Surrogate-model predictions

monoclinic HfO2 (P21/c), Ti_{Hf}-Hf_{O} associate; ML-estimated HSE06 (remark: shallow levels aren't counted); transition level above valence band (+6/+4): 2.13 eV
α-quartz SiO2 (P3221), Na on Si's site next to interstitial H; estimated HSE06 (remark: shallow levels aren't counted); transition level above valence band (0/-1): 2.4 eV
AsGa (F-43m), migration of the iron interstitial, zinc-blende, q = 0; ML-predicted HSE06; migration barrier: 0.53 eV
InGaZnO4 (P2/m), Y on Ga's site next to interstitial H, an ordered alloy; ML-predicted HSE06; binding energy (positive if they attract) (Fermi level at mid-gap): 0.24 eV
Ni (Fm-3m), migration of the Y_{Ni}–V_{Ni} pair, fcc; ML-predicted r²SCAN; migration barrier: 1.49 eV
4H-CSi (P63mc), Cl_{Si}-Be_{C} associate; ML-HSE06 (remark: shallow levels aren't counted); transition level above valence band (+1/0): 1.73 eV
rutile SnO2 (P42/mnm), Fe on Sn's site next to a vacancy of Sn; surrogate HSE06; binding energy (positive if they attract) (Fe_Sn(0) + v_Sn(-1) → Fe_Sn–v_Sn(-1)): 1.01 eV
diamond cubic Si (Fd-3m), Si_{i}-Na_{i} associate; estimated HSE06; binding energy (positive if they attract) (Na_i(+1) + Si_i(-1) + e⁻ → Na_i–Si_i(-1)): 1.23 eV
Cu2O (Pn-3m), Y on Cu's site next to interstitial Ni; estimated HSE06 (remark: shallow levels aren't counted); transition level above valence band (+1/0): 1.45 eV
C (Fd-3m), N on C's site next to interstitial N; estimated HSE06; binding energy (positive if they attract) (N_C(+1) + N_i(0) → N_C–N_i(+1)): 1.79 eV
OSn (P4/nmm), migration of the vanadium interstitial, tetragonal, q = +3; estimated HSE06; migration barrier: 0.98 eV
β-Ga2O3 (C2/m), Ca on Ga's site next to Ta on Ga's site; ML-HSE06 (remark: shallow levels aren't counted); transition level above valence band (+2/+1): 0.21 eV
2H-MoS2 (P63/mmc), Ga on Mo's site next to Sb on Mo's site; ML-estimated HSE06; binding energy (positive if they attract) (Ga_Mo(0) + Sb_Mo(-1) + h⁺ → Ga_Mo–Sb_Mo(0)): 0.28 eV
corundum (Al2O3), Be_{i}-Si_{Al} associate; ML-HSE06; binding energy (positive if they attract) (Fermi level at mid-gap): -0.74 eV
HfZrO4 (Pc), Mg on Zr's site next to Ta on Hf's site, an ordered alloy; surrogate HSE06; binding energy (positive if they attract) (Mg_Zr(-2) + Ta_Hf(+1) → Mg_Zr–Ta_Hf(-1)): 0.47 eV
ZnS (F-43m), As migration by the interstitial mechanism, zinc-blende, charge -1; surrogate r²SCAN; migration barrier: 0.76 eV
CaF2 (Fm-3m), migration of the silicon interstitial, fluorite-type, q = 0; surrogate HSE06; migration barrier: 0.83 eV
BN (F-43m), As on N's site next to W on B's site; ML-predicted HSE06 (remark: shallow levels aren't counted); transition level above valence band (+2/+1): 2.56 eV
AlN (P63mc), migration of the iron interstitial, wurtzite, q = +3; estimated r²SCAN; migration barrier: 2.01 eV
zincblende Si0.5Ge0.5 (F-43m), F_{Ge}-As_{Si} associate, compositionally ordered alloy; estimated HSE06; binding energy (positive if they attract) (As_Si(+1) + F_Ge(+1) → As_Si–F_Ge(+2)): 0.8 eV
monoclinic O2Zr (P21/c), Be_{i}-Ti_{Zr} associate; surrogate HSE06; binding energy (positive if they attract) (Ti_Zr(-1) + Be_i(0) → Ti_Zr–Be_i(-1)): 0.43 eV
bromellite (BeO), Zr_{Be}-B_{Be} associate; surrogate HSE06 (remark: shallow levels aren't counted); transition level below conduction band (+1/-1): 2.72 eV
bixbyite In2O3 (Ia-3), Mo on In's site next to interstitial vanadium (V, which isn't a vacancy); estimated HSE06; binding energy (positive if they attract) (Mo_In(+1) + vanadium_i(+1) → Mo_In–vanadium_i(+2)): 0.18 eV
wurtzite ZnO (P63mc), Cl on O's site next to interstitial Zn; ML-predicted HSE06; binding energy (positive if they attract) (between neutral defects): -0.62 eV